Estimated by a model fitted to DFT

With ML-hybrid DFT (HSE06), we obtain for Te on N's site next to interstitial Be in wurtzite GaN (P63mc) an E_bind for Te_N^+1 + Be_i^+2 ⇌ (Te_N–Be_i)^+3 (positive if bound) of -0.86 eV.